Machine-learning estimates, not calculations

surrogate DFT-HSE06 run on alpha-GaN, Mn–S complex (Mn_i–S_N) finished: binding energy (positive if they attract) (S_N(+1) + Mn_i(0) + e⁻ → S_N–Mn_i(0)) = -0.11 eV
estimated DFT-HSE06 run on monoclinic HfO2, O–Na complex (O_i–Na_Hf) finished: binding energy (positive if they attract) (Na_Hf(-3) + O_i(-2) → Na_Hf–O_i(-5)) = -0.66 eV
ML-predicted DFT-HSE06 run on monoclinic ZrO2 (space group P21/c), N–Ba complex (N_O–Ba_Zr) finished: binding energy (positive if they attract) (between neutral defects) = 2.57 eV
surrogate DFT-HSE06 run on periclase (MgO), Ni–Sc complex (Ni_i–Sc_Mg) finished: binding energy (positive if they attract) (Sc_Mg(+1) + Ni_i(+1) → Sc_Mg–Ni_i(+2)) = -0.46 eV